These calculated values have been blurred a little, so none is exact.

Next is barium replacing hafnium neighboring barium replacing hafnium in baddeleyite-type hafnium oxide, where approximate HSE06 hybrid DFT puts the metastable (-3/-4) defect level below the bottom of the conduction band at 3.87 eV.
The approximate HSE06 hybrid DFT data give the metastable (-1/-2) defect level below the bottom of the conduction band for aluminum replacing zirconium neighboring calcium replacing zirconium in monoclinic zirconia (P2_1/c) (remark: the host may rearrange around Al_Zr–Ca_Zr(-1)) as 3.24 eV.
Estimated metastable (+3/+2) defect level below the bottom of the conduction band for indium replacing tin neighboring nitrogen replacing oxygen in rutile tin dioxide (P4_2/mnm) (approximate HSE06 hybrid DFT): 0.59 eV.
The metastable (-3/-4) defect level below the bottom of the conduction band that approximate HSE06 hybrid DFT assigns to a lanthanum vacancy neighboring an oxygen vacancy in hexagonal lanthanum oxide (P-3m1) is 0.12 eV.
Result for scandium replacing silicon neighboring the carbon self-interstitial in 4H-silicon carbide (remark: Sc_Si–C_i(+3) can rearrange into a lower defect; Sc_Si–C_i(+3) may not be converged), approximate HSE06 hybrid DFT level, metastable (+3/+2) defect level below the bottom of the conduction band: about 3.04 eV.
Density functional theory with approximate HSE06 hybrid DFT puts the metastable (0/-1) defect level below the bottom of the conduction band for substitutional sulfur neighboring an interstitial fluorine atom in diamond-cubic germanium (remark: a level of S_Ge–F_i(0) may be missing) at 0.0 eV.
At the approximate HSE06 hybrid DFT level, the metastable (-2/-3) defect level below the bottom of the conduction band for boron replacing silicon neighboring germanium replacing silicon in quartz (silica) (P3_221) (remark: the host may rearrange around B_Si–Ge_Si(-3); some electrons of B_Si–Ge_Si(-3) may be the host's own; B_Si–Ge_Si(-3) may not be converged) is about 1.21 eV.
For the metastable (0/-1) defect level below the bottom of the conduction band of Ge on Al's site next to interstitial N in wurtzite AlN (P63mc), approximate HSE06 hybrid DFT yields 1.2 eV.
Evaluating the metastable (+2/+1) defect level below the bottom of the conduction band for C on B's site next to Si on B's site in BN (F-43m) with approximate HSE06 hybrid DFT gives about 1.50 eV.
Next is a sulfur vacancy neighboring a sulfur vacancy in zinc-blende ZnS, where approximate HSE06 hybrid DFT puts the metastable (0/-1) defect level below the bottom of the conduction band at about 1.03 eV.
In the case of oxygen replacing nitrogen in 2H-aluminum nitride, the metastable (0/-1) defect level below the bottom of the conduction band from approximate HSE06 hybrid DFT is 0.4 eV.
For aluminum replacing silicon neighboring an interstitial hydrogen atom in disilicon dinitride oxide (Cmc2_1), the metastable (-1/-2) defect level below the bottom of the conduction band expected from approximate HSE06 hybrid DFT is 3.3 eV.
As for gallium replacing zirconium neighboring magnesium replacing zirconium in m-zirconia (remark: the host may rearrange around Ga_Zr–Mg_Zr(-1)), the metastable (-1/-2) defect level below the bottom of the conduction band with approximate HSE06 hybrid DFT comes out at about 2.65 eV.
Checked the approximate HSE06 hybrid DFT metastable (0/-1) defect level below the bottom of the conduction band for silicon replacing gallium neighboring an indium vacancy in IGZO (P2/m, an ordered alloy) (remark: Si_Ga–v_In(0) can rearrange into a lower defect; Si_Ga–v_In can rearrange into a lower defect) and got 2.2 eV.
